Machine-learning estimates for materials that may not exist

ML-DFT-r2SCAN predicts that LaAlPd$_{2}$ (space group R$\bar{3}$m, rhombohedral) has a √⟨v_F²⟩ of 6.35 ×10⁵ m/s.
ML-DFT-r2SCAN gives Nb$_{6}$CrIn$_{3}$W$_{2}$ (space group Amm2, orthorhombic) a √⟨v_F²⟩ of 2.50 ×10⁵ m/s.